Learned estimates of DFT results for possibly hypothetical materials (not simulated directly):

Q: What does ML-r²SCAN+rVV10 give for Cu (111)/ZrO$_{2}$ ($\bar{1}$11) (baddeleyite type) (remark: this method failed a lab check)?
A: The interfacial work of separation is 0.98 J/m2.

Q: What does ML-r²SCAN+rVV10 give for Pb (001)/MnP-type PdSi (111) (remark: this method failed a lab check)?
A: The interfacial work of separation is 1.39 J/m2.

Q: What does ML-r²SCAN+rVV10 give for Pd(111) on LiCl(110) (rock salt structure) (remark: this method failed a lab check)?
A: The interfacial work of separation is 0.73 J/m2.

Q: What does ML-r²SCAN+rVV10 give for Ga (010)/rock salt-type VC (110) (remark: this method failed a lab check)?
A: The interfacial work of separation is 3.05 J/m2.

Task: estimate the ML-r²SCAN+rVV10 result for Na (110)/TiO2-terminated cubic perovskite-type BaTiO$_{3}$ (001) (remark: this method failed a lab check).
Answer: interfacial work of separation 1.44 J/m2

Q: What does ML-r²SCAN+rVV10 give for Rh (001)/anti-CdI2-type Ta$_{2}$C (01$\bar{1}$1) (remark: this method failed a lab check)?
A: The interfacial work of separation is 5.19 J/m2.

Q: What does ML-r²SCAN+rVV10 give for CuPd (110)/SiO$_{2}$ (110) (rutile type) (remark: this method failed a lab check)?
A: The interfacial work of separation is 1.01 J/m2.

Task: estimate the ML-r²SCAN+rVV10 result for Ir (111)/B-type pentoxide-type Nb$_{2}$O$_{5}$ (110) (remark: this method failed a lab check).
Answer: interfacial work of separation 1.23 J/m2